About these data: all values are estimated by a machine-learned model of the named method and are neither calculated nor measured. Some random noise has been added.

At the estimated r2SCAN level, the relaxed separation work (lower of the values for leaving the impurity on the film or on the substrate) for the TiAl(101)/Ti-ended 211 MAX-type Ti2SnC(0001) boundary decorated with a sheet density of 5.8e14 Cr atoms per cm² (remark: not checked against measurements) is 2.9 J/m².
Using estimated r2SCAN+rVV10, we find that the relaxed separation energy per unit area for Pt(111) bonded to lithium niobate-type LiNbO3(11-20) with 0.42 ML of Cl in between (remark: this method failed a lab check: a work of adhesion's change between two substrates) is about 0.46 J/m².
As for Cr(110) bonded to TaN-ended TaN(11-21) (ε-TaN structure) with B at 0.25 monolayer coverage in between (remark: not checked against measurements), the relaxed interfacial work of separation with estimated r2SCAN comes out at 3.9 J/m2.
This section concerns the Al3Sc(111)/ZrC(001) (rock salt structure) stack with F at a dose of 6.8e14 cm^-2 between the layers (remark: this method has passed no lab check, and failed one on pairs that react), whose work of separation after relaxation in estimated r2SCAN+rVV10 is 1.3 J/m2.
Our estimated r2SCAN+rVV10 estimate of the relaxed work of adhesion for Ru(0001) in contact with Pd-ended delafossite-type PdCoO2(0001) across an interface containing Cr at an areal density of 14.6 nm^-2 (remark: this method has passed no lab check, and failed one on pairs that react) is 5.73 J/m².
The relaxed interfacial work of separation obtained with estimated r2SCAN for TiN(001) deposited over F at an areal density of 6.7 nm^-2 on tetragonal zirconia-type HfO2(101) (remark: not checked against measurements) is about 1.41 J/m2.
